Neither calculated nor measured, every value below is a machine-learned model's estimate of what the named method would find. Some random noise has been added.

Within ML-estimated HSE06, the Eb (positive means attraction) for neutral defects for Ba on Ca's site next to interstitial Na in CaF2 (Fm-3m) comes to 1.1 eV.
Within the ML-estimated HSE06 approximation, the binding energy (positive if they attract) (between neutral defects) for the La-vacancy pair (La_Cu–V_Cu) in copper(I) oxide (Cu2O) (No. 224) takes the value about 2.7 eV.
When an iron–titanium defect pair (Fe_i–Ti_i) in zinc-blende InP is treated with ML-estimated HSE06, the binding energy (neutral defects, positive means attraction) is 2.1 eV.
If you need the binding energy (positive if they attract) (between neutral defects) for a vanadium interstitial paired with a C interstitial in zircon-type HfSiO4, ML-estimated HSE06 gives 3.67 eV.
